Neural-network predictions for possibly hypothetical materials:

## Ti(AsCl3)2(AsCl6)2 in P21/c
ML-r2SCAN+U+rVV10 shifted to the HSE06 gap results
predicted onset above band gap: 0.048 eV

## FeMnMoO₄(OH) in Pnma
ML-r2SCAN shifted to the HSE06 gap results
predicted onset above band gap: 0.102 eV

## ZrNb(PO₄)₃ in R3c
ML-r2SCAN shifted to the HSE06 gap results
predicted onset above band gap: 0.090 eV

## Ni₉H₁₀HoN₃O₉ in P1̄
ML-r2SCAN+rVV10 shifted to the HSE06 gap results
remark: 4f levels left out
predicted onset above band gap: 0.204 eV